ML-r2SCAN with HSE06 band edges gives Au3In on Ga2AsP(110) (remark: this method failed a lab check) an electron barrier of 1.32 eV.
ML-r2SCAN gives amorphous Al41Se36Mg23 oxynitride with 33% N (remark: a learned potential made the glass) an estimated gap with tail states of 2.65 eV.
ML-r2SCAN gives Ca₄N₂S (Cmcm) (remark: without LO-TO splitting) a top optical phonon of 507 cm⁻¹.
an ML model of the study of a defect (r2SCAN, against HSE06's band edges) gives a C atom occupying a N lattice site (C_N) in Zn₃Ga₆AlGe₃N₁₃ (P6₃) (remark: further charges may be stable) a defect's formation energy in mid-gap, under the growth that favours it of 2.15 eV.
ML-r2SCAN predicts that a NiMg gate on SiO₂ (remark: a learned potential made the glass) has a unrelaxed work of separation of 1.07 J/m².
ML-r2SCAN+U predicts that FeTi₂O₆ (P4₂/mnm) has an energy of formation of -2.59 eV per atom.
ML-HSE06 gives Na3Sn2ClF6 (R-3c) an estimated band gap of 4.27 eV.
ML-r2SCAN gives (GeO₂)₀.₉₄(SiO₂)₀.₀₆ glass (remark: a learned potential made the glass) a static dielectric constant of 5.48.
ML-r2SCAN gives Er₂InCo₆Pt₆Rh₆ (Amm2) (remark: 4f levels left out) an estimated band gap of 0.00 eV.
ML-r2SCAN with HSE06 band edges gives a Li atom occupying a Cd lattice site (Li_Cd) in CuCdGaS₃ (Cm) (remark: further charges may be stable) a transition level above valence band (0/-1) of 0.14 eV.
ML-r2SCAN gives the (102) facet of CaAl₂HfO₆ (Pmc2₁) a surface energy of 1.72 J/m².
ML-r2SCAN+rVV10 gives the Sn (100)–1L-PbI₂ interface a unrelaxed work of separation of 0.25 J/m².
ML-r2SCAN predicts that Ba₄NiAu₃ (P4/mmm) has an energy of formation of -0.50 eV per atom.
ML-r2SCAN+rVV10 predicts that the (112) facet of olivine-type calcium thiosilicate has an ionization potential of 5.53 eV.
ML-r2SCAN gives the (011̄8) facet of Y₄N₃S (R3̄m) a work function of 1.89 eV.
ML-r2SCAN predicts that the (101̄) facet of InSiRh (C2/m) has a work function of 4.36 eV.
ML-r2SCAN+rVV10 predicts that (Al₂O₃)₀.₄₀₇(Li₂O)₀.₃₆₃(SiO₂)₀.₂₃ glass (remark: a learned potential made the glass) has a Young's modulus of 100 GPa.
ML-r2SCAN+rVV10 gives a neutral vacant H site (Va_H) in PHF₄ (tetrafluorophosphorane) (P2₁/c) (H-rich) a defect formation energy of 3.01 eV.
ML-r2SCAN gives (SiO₂)₀.₆₂₁(Y₂O₃)₀.₂₄₂(SrO)₀.₁₃₇ glass (remark: a learned potential made the glass) a static dielectric constant of 10.3.
ML-r2SCAN gives AlMnAu₁₄ (Amm2) a plasma frequency of 5.83 eV.
ML-r2SCAN gives an amorphous SiO₂/HfO₂ stack with an oxide layer whose cations are 75% phosphorus and 25% sodium (remark: a learned potential made the glass; this method failed a lab check; the HfO2 is largely crystalline) a threshold shift of -0.829 V.
ML-r2SCAN gives Sm₂Cu₄Ga₃ (Cmce) an energy of formation of -0.41 eV per atom.
ML-r2SCAN predicts that Ba3IrO6 (P63/mmc) has a hole mass of 5.3 m_e.
ML-r2SCAN+rVV10 gives Cs3TlHf2Se6 (C2/m) an estimated band gap of 1.32 eV.
ML-r2SCAN with HSE06 band edges gives S on O's site in TiO2 (Pca21) (in the growth that favours it most) (remark: further charges may be stable) a formation energy with Fermi level in mid gap of 1.82 eV.
ML-r2SCAN+rVV10 with HSE06 band edges predicts that a CsAgO (110) [I4/m]/Sc₂O₃ (100) [Ia3̄] junction has a valence offset (film less substrate) of 0.94 eV.
ML-r2SCAN gives Ba₈Ca (I4/mmm) (remark: without LO-TO splitting) a top optical phonon of 124 cm⁻¹.
ML-r2SCAN with HSE06 band edges gives a Mg-on-Ca antisite defect (Mg_Ca) in huntite (CaMg₃(CO₃)₄) (in the growth that favours it most) (remark: further charges may be stable) a formation energy with Fermi level in mid gap of 0.53 eV.
ML-r2SCAN with hybrid band edges gives Ta₀.₉Si₀.₁O₂.₄₅ on a GaAs substrate (remark: a learned potential made the glass; this method failed a lab check) an electron barrier of 1.17 eV.
ML-r2SCAN predicts that a dilute Co solute in Tm (P63/mmc) has a heat of solution from its element of 0.92 eV.
ML-r2SCAN gives a neutral vacant Zr site (Va_Zr) in Zr₆Ru₇Sc₁₆ (Fm3̄m) (Zr-rich) a defect formation energy of 2.00 eV.
ML-r2SCAN predicts that Nb₉O₂₁(PO₄) (Pn3̄m) has an energy of formation of -2.82 eV per atom.